Estimated by a model fitted to DFT

Compound  Method  Remark  Result
tetragonal YSi2(001) grown on orthorhombic LaInO3(100)  ML-predicted r2SCAN+rVV10  this method failed a lab check: work of separation  separation work 1.52 J/m²
cubic MgAg(110) grown on tetragonal CuAl2(101)  ML-predicted r2SCAN+rVV10  -  separation work 2.06 J/m²
orthorhombic YFeO3(110) grown on rhombohedral LaAlO3(10-11)  ML-predicted r2SCAN+rVV10  -  separation work 3.33 J/m²
rhombohedral Pd20Te7(01-12) grown on tetragonal Sr3Ti2O7(001)  ML-predicted r2SCAN+rVV10  this method failed a lab check: work of separation  separation work 0.9 J/m²
orthorhombic FeAl6(001) grown on cubic Nb3Pt(111)  ML-predicted r2SCAN+rVV10  -  separation work 4.29 J/m²
W(110) on top of B-terminated MgB2(10−14)  ML-predicted r2SCAN+rVV10  this method has passed no lab check, and failed one on pairs that react  ideal work of separation (W_sep) 3.55 J/m²
orthorhombic V3B4(110) grown on α-Pt2Si(101)  ML-predicted r2SCAN+rVV10  -  separation work 3.1 J/m²
fcc Ag(111) grown on trigonal BeF2(10-10)  ML-predicted r2SCAN+rVV10  this method failed a lab check: work of separation  separation work 0.42 J/m²